Machine-learning estimates for real and hypothetical materials (not simulated directly):

## β-Al$_{0.25}$In$_{0.5}$Ga$_{1.25}$O$_{3}$/β-(Al$_{0.125}$Ga$_{0.875}$)$_{2}$O$_{3}$ interface, strained to β-Al$_{0.75}$Ga$_{1.25}$O$_{3}$ (−201)
an ML model of a dielectric-dependent hybrid+SOC results
remark: this method failed a lab check
conduction-band offset (β-Al$_{0.25}$Ga$_{1.75}$O$_{3}$ minus β-Al$_{0.25}$In$_{0.5}$Ga$_{1.25}$O$_{3}$): 0.32 eV

## PbSnO$_{3}$/LaSc$_{0.25}$Lu$_{0.75}$O$_{3}$ interface, strained to PrScO$_{3}$ (001)
an ML model of a dielectric-dependent hybrid+SOC results
remark: this method failed a lab check
conduction-band offset (LaSc$_{0.25}$Lu$_{0.75}$O$_{3}$ minus PbSnO$_{3}$): 3.29 eV

## NaNbO$_{3}$/KTaO$_{3}$ interface, strained to BaSnO$_{3}$ (001)
an ML model of a dielectric-dependent hybrid+SOC results
remark: this method failed a lab check
conduction-band offset (KTaO$_{3}$ minus NaNbO$_{3}$): 0.44 eV

## La$_{0.5}$Bi$_{0.5}$Al$_{0.25}$Sc$_{0.75}$O$_{3}$/KNbO$_{3}$ interface, strained to SrGeO$_{3}$ (001)
an ML model of a dielectric-dependent hybrid+SOC results
remark: this method failed a lab check
conduction-band offset (KNbO$_{3}$ minus La$_{0.5}$Bi$_{0.5}$Al$_{0.25}$Sc$_{0.75}$O$_{3}$): -1.76 eV

## SrSn$_{0.75}$Ti$_{0.25}$O$_{3}$/SrSnO$_{3}$ interface, strained to Ba$_{0.5}$Sr$_{0.5}$TiO$_{3}$ (001)
an ML model of a dielectric-dependent hybrid+SOC results
remark: this method failed a lab check
conduction-band offset (SrSnO$_{3}$ minus SrSn$_{0.75}$Ti$_{0.25}$O$_{3}$): -1.04 eV

## Sr$_{0.5}$Ca$_{0.5}$SnO$_{3}$/AgSbO$_{3}$ interface, strained to BaSnO$_{3}$ (001)
an ML model of a dielectric-dependent hybrid+SOC results
remark: this method failed a lab check
conduction-band offset (AgSbO$_{3}$ minus Sr$_{0.5}$Ca$_{0.5}$SnO$_{3}$): -2.02 eV

## Ba$_{0.5}$Pb$_{0.5}$Hf$_{0.75}$Sn$_{0.25}$O$_{3}$/LaLuO$_{3}$ interface, strained to PbSnO$_{3}$ (001)
an ML model of a dielectric-dependent hybrid+SOC results
remark: this method failed a lab check
conduction-band offset (LaLuO$_{3}$ minus Ba$_{0.5}$Pb$_{0.5}$Hf$_{0.75}$Sn$_{0.25}$O$_{3}$): 2.48 eV

## β-(Al$_{0.75}$Ga$_{0.25}$)$_{2}$O$_{3}$/β-Al$_{0.25}$In$_{0.25}$Ga$_{1.5}$O$_{3}$ interface, strained to β-Al$_{0.75}$In$_{0.5}$Ga$_{0.75}$O$_{3}$ (010)
an ML model of a dielectric-dependent hybrid+SOC results
remark: this method failed a lab check
conduction-band offset (β-Al$_{0.25}$In$_{0.25}$Ga$_{1.5}$O$_{3}$ minus β-Al$_{1.5}$Ga$_{0.5}$O$_{3}$): -1.37 eV

## BiGaO$_{3}$/AgNbO$_{3}$ interface, strained to CaHf$_{0.75}$Ge$_{0.25}$O$_{3}$ (001)
an ML model of a dielectric-dependent hybrid+SOC results
remark: this method failed a lab check
conduction-band offset (AgNbO$_{3}$ minus BiGaO$_{3}$): -1.00 eV

## La0.5Y0.5ScO3/K0.5Ag0.5SbO3 on NaSbO3(001)
an ML model of a dielectric-dependent hybrid+SOC results
remark: this method failed a lab check
conduction-band offset (K$_{0.5}$Ag$_{0.5}$SbO$_{3}$ minus La$_{0.5}$Y$_{0.5}$ScO$_{3}$): -4.04 eV

## PbTi$_{0.25}$Ge$_{0.75}$O$_{3}$/Ba$_{0.5}$Ca$_{0.5}$SnO$_{3}$ interface, strained to PrScO$_{3}$ (001)
an ML model of a dielectric-dependent hybrid+SOC results
remark: this method failed a lab check
conduction-band offset (Ba$_{0.5}$Ca$_{0.5}$SnO$_{3}$ minus PbTi$_{0.25}$Ge$_{0.75}$O$_{3}$): 0.10 eV

## BaSnO$_{3}$/BiInO$_{3}$ interface, strained to PbHfO$_{3}$ (001)
an ML model of a dielectric-dependent hybrid+SOC results
remark: this method failed a lab check
conduction-band offset (BiInO$_{3}$ minus BaSnO$_{3}$): 1.51 eV